Estimated by a model fitted to DFT

Task: estimate the ML-r2SCAN+rVV10 result for P4/mmm MnGa(001) on P63/mmc Sr(0001).
Answer: ideal work of separation 1.96 J/m2

Task: estimate the ML-r2SCAN+rVV10 result for P63/mmc Ti(0001) on I-42d SiO2(101) (remark: this method failed a lab check: work of separation).
Answer: ideal work of separation 3.22 J/m2

Task: estimate the ML-r2SCAN+rVV10 result for a film of cubic LiTl(100) on trigonal TiS2(0001) (remark: this method failed a lab check: work of separation).
Answer: ideal work of separation 1.78 J/m2

Task: estimate the ML-r2SCAN+rVV10 result for a film of tetragonal RuO2(101) on orthorhombic FeAs2(010) (remark: this method failed a lab check: work of separation).
Answer: ideal work of separation 1.36 J/m2

Task: estimate the ML-r2SCAN+rVV10 result for Im-3m Fe(110) on Cmcm HfTe5(021).
Answer: ideal work of separation 1.77 J/m2

Q: What does ML-r2SCAN+rVV10 give for a film of cubic Cu(100) on cubic YNi2(100)?
A: The ideal work of separation is 3.54 J/m2.

Q: What does ML-r2SCAN+rVV10 give for Pm-3m FeNi3(110) on P3121 GaPO4(10-10) (remark: this method failed a lab check: work of separation)?
A: The ideal work of separation is 1.23 J/m2.

Q: What does ML-r2SCAN+rVV10 give for a film of cubic C(110) on rhombohedral RbHoO2(0001)?
A: The ideal work of separation is 0.44 J/m2.

Q: What does ML-r2SCAN+rVV10 give for a film of cubic YSe(100) on cubic Ca(110)?
A: The ideal work of separation is 0.72 J/m2.

Task: estimate the ML-r2SCAN+rVV10 result for Fd-3m C(111) on R3m MoS2(0001).
Answer: ideal work of separation 0.88 J/m2

Task: estimate the ML-r2SCAN+rVV10 result for a film of tetragonal Sr4As2O(001) on rhombohedral B(01-12).
Answer: ideal work of separation 2.01 J/m2

Task: estimate the ML-r2SCAN+rVV10 result for Im-3m W(110) on P-6m2 WN(10-12).
Answer: ideal work of separation 5.29 J/m2